ML-r2SCAN+rVV10 with HSE06 band edges gives P4/nmm SnO(001) on Fm-3m NaF(100) a valence band lineup (SnO measured from NaF) of 4.10 eV. ML-r2SCAN+U gives ZnMnF₆ in Cmme, #67 (at 300 K) a lattice thermal conductivity without isotope scattering of 4.0 W m-1 K-1.